Formula	Space group	Case	Method	Remark	Result
ZnGeO2	P1	-	ML-r²SCAN	-	CBM effective mass 0.91 m0
Sr2NiRhO6	I4/m	at 300 K	ML-r²SCAN+U	-	lattice thermal conductivity κ_pure of isotopically pure material 2.31 W m-1 K-1
Eu3In3P	Pnma	-	ML-r²SCAN	-	free-carrier plasma frequency 1.49 eV
As2Ga3Se	P-3m1	-	ML-r²SCAN+rVV10	-	free-carrier plasma frequency 4.26 eV
monolayer α-In2Se3 (tetrahedral In down) on ZrN(100)	-	-	ML-r²SCAN+rVV10	-	unrelaxed W_sep 1.58 J/m²
O7Yb2Zr2	Fd-3m	(211) face	an ML model of the study of adsorption in HSE06+D4 (starting from r²SCAN's structures)	-	OH adsorption energy (HSE06+D4) -0.72 eV
NbRu2Zn	Fm-3m	Zn_Nb + Nb_Zn antisite pair, charge: 0	ML-r²SCAN	-	site-exchange energy for two neighboring atoms 0.62 eV
monolayer WS2 on Cu(111)	-	-	ML-r²SCAN+rVV10 with HSE06 band edges	this method failed a lab check	n-type SBH 0.56 eV
amorphous Ta82La18 oxide	-	-	ML-r²SCAN+rVV10	a learned potential made the glass	ρ 7.44 g/cm3
InAlAs (43.75% In)/MgTe, (001) orientation, at the in-plane lattice constant of CdTe	-	-	ML-HSE06 + SOC	this method failed a lab check	valence band offset Ev(In0.4375Al0.5625As) − Ev(MgTe) 0.95 eV
Sc2Se5Sr2	Cmc2_1	-	ML-r²SCAN+rVV10	-	modulus of rigidity 27.3 GPa
LaAl0.75In0.25O3/K0.5Na0.5SbO3, (001) orientation, at the in-plane lattice constant of NdGaO3	-	-	an ML model of a dielectric-dependent hybrid + SOC	this method failed a lab check	conduction band offset Ec(K0.5Na0.5SbO3) − Ec(LaAl0.75In0.25O3) -4.04 eV
PtRhScSn	I-4m2	-	ML-PBEsol + SOC	-	room-temperature resistivity 24.0 μΩ-cm
β-Al1.25In0.25Ga0.5O3/β-(Al0.75Ga0.25)2O3, (010) orientation, at the in-plane lattice constant of β-Al0.25Ga1.75O3	-	-	an ML model of a dielectric-dependent hybrid + SOC	this method failed a lab check	conduction band offset Ec(β-Al1.5Ga0.5O3) − Ec(β-Al1.25In0.25Ga0.5O3) 0.76 eV
CsN4TaW	P6_3	-	ML-HSE06	-	predicted Eg 3.02 eV
MoP4Zr	P4/mmm	(101) face	ML-r²SCAN	-	surface energy γ 1.10 J/m²
As2Sc3Te	P2_1	-	ML-PBEsol + SOC	-	room-temperature resistivity 23.2 μΩ-cm
Hf3NTa3	Fd-3m	(211) face	ML-r²SCAN	-	surface energy γ 2.34 J/m²
As2BeH2O7Pd	P2_1/c	-	ML-r²SCAN	-	CBM effective mass 9.1 m0
BrH10InNO14	P-1	-	ML-r²SCAN+rVV10	-	predicted Eg 3.18 eV
Al2O3–La3Ir interface, with 4.5 interfacial O atoms per nm²	-	-	ML-r²SCAN	a learned potential made the glass	rigid work of separation 2.87 J/m²
Co2Ga2S5 homobilayer	-	-	ML-r²SCAN+rVV10	this method failed a lab check	work of separation W_sep 0.307 J/m²
Pd8Sc3Zr	R3m	-	ML-r²SCAN	-	modulus of rigidity 54 GPa
Cu2La2O6Sr	I4/mmm	-	ML-PBEsol+U	-	high-frequency dielectric constant 6.84
CaFe3PSiZr3	I4mm	-	ML-r²SCAN	-	free-carrier plasma frequency 2.22 eV
monolayer SnS2 on Sn(100)	-	-	ML-r²SCAN+rVV10 with HSE06 band edges	this method failed a lab check	n-type SBH 0.20 eV
LiNbSe3	Pnma	-	ML-r²SCAN	-	electronic contribution to the dielectric constant from r2SCAN 12.6
AgBaFTe	P4/nmm	Sn substitutional on Ag (SnAg)	ML-r²SCAN+rVV10 with HSE06 band edges	further charges may be stable	ε(-1/0) − Ev 1.71 eV
Y2Ga3BiO12	P-31m	(10-10) surface, from the bulk band edges	ML-r²SCAN	-	IP 7.01 eV
Al0.4375Ga0.5625As0.4375P0.5625/ZnMgSe (68.75% Zn), (001) orientation, at the in-plane lattice constant of GaAs	-	-	ML-HSE06 + SOC	this method failed a lab check	valence band offset Ev(Al0.4375Ga0.5625As0.4375P0.5625) − Ev(Zn0.6875Mg0.3125Se) 0.80 eV
Pd2Ge deposited on AlGaAs2(001)	-	-	ML-r²SCAN	-	interfacial energy 0.90 J/m²
Ni4Pd3Pt9Rh	Cmmm	-	ML-r²SCAN	-	K0 232 GPa